Machine-learning estimates for known or invented materials (not simulated directly).

Q: What does ML-HSE06 + SOC give for an In$_{0.125}$Al$_{0.0625}$Ga$_{0.8125}$As/In$_{0.5}$Al$_{0.5}$As$_{0.8125}$P$_{0.1875}$ heterostructure on a (001) AlAs substrate (remark: this method failed a lab check)?
A: The conduction band lineup (In$_{0.5}$Al$_{0.5}$As$_{0.8125}$P$_{0.1875}$ measured from In$_{0.125}$Al$_{0.0625}$Ga$_{0.8125}$As) is 0.28 eV.

Task: estimate the ML-HSE06 + SOC result for an AlP$_{0.25}$As$_{0.75}$/AlSb$_{0.125}$P$_{0.875}$ heterostructure on a (001) GaAs substrate (remark: this method failed a lab check).
Answer: conduction band lineup (AlP$_{0.875}$Sb$_{0.125}$ measured from AlAs$_{0.75}$P$_{0.25}$) -0.24 eV

Task: estimate the ML-HSE06 + SOC result for an In$_{0.6875}$Al$_{0.0625}$Ga$_{0.25}$As/AlSb$_{0.875}$As$_{0.125}$ heterostructure on a (001) InP substrate (remark: this method failed a lab check).
Answer: conduction band lineup (AlAs$_{0.125}$Sb$_{0.875}$ measured from In$_{0.6875}$Al$_{0.0625}$Ga$_{0.25}$As) 0.91 eV

Task: estimate the ML-HSE06 + SOC result for an Al$_{0.4375}$In$_{0.5625}$P/Al$_{0.875}$Ga$_{0.125}$As$_{0.6875}$Sb$_{0.3125}$ heterostructure on a (001) Al$_{0.9375}$Ga$_{0.0625}$As$_{0.3125}$P$_{0.6875}$ substrate (remark: this method failed a lab check).
Answer: conduction band lineup (Al$_{0.875}$Ga$_{0.125}$As$_{0.6875}$Sb$_{0.3125}$ measured from In$_{0.5625}$Al$_{0.4375}$P) -0.13 eV

Task: estimate the ML-HSE06 + SOC result for an Al$_{0.8125}$In$_{0.1875}$Sb/Al$_{0.5625}$In$_{0.4375}$Sb heterostructure on a (110) In$_{0.75}$Al$_{0.25}$As substrate (remark: this method failed a lab check).
Answer: conduction band lineup (In$_{0.4375}$Al$_{0.5625}$Sb measured from In$_{0.1875}$Al$_{0.8125}$Sb) 0.00 eV

Q: What does ML-HSE06 + SOC give for a Si/Ge$_{0.25}$Si$_{0.75}$ heterostructure on a (001) In$_{0.4375}$Al$_{0.5625}$P substrate (remark: this method failed a lab check)?
A: The conduction band lineup (Si$_{0.75}$Ge$_{0.25}$ measured from Si) is 0.19 eV.

Task: estimate the ML-HSE06 + SOC result for an Al$_{0.3125}$In$_{0.6875}$As/GaSb$_{0.8125}$As$_{0.1875}$ heterostructure on a (001) GaSb substrate (remark: this method failed a lab check).
Answer: conduction band lineup (GaAs$_{0.1875}$Sb$_{0.8125}$ measured from In$_{0.6875}$Al$_{0.3125}$As) 0.27 eV

Q: What does ML-HSE06 + SOC give for a Zn$_{0.25}$Mg$_{0.75}$S$_{0.5625}$Se$_{0.4375}$/Al$_{0.6875}$In$_{0.3125}$P heterostructure on a (001) GaAs$_{0.5}$Sb$_{0.5}$ substrate (remark: this method failed a lab check)?
A: The conduction band lineup (In$_{0.3125}$Al$_{0.6875}$P measured from Zn$_{0.25}$Mg$_{0.75}$S$_{0.5625}$Se$_{0.4375}$) is -0.38 eV.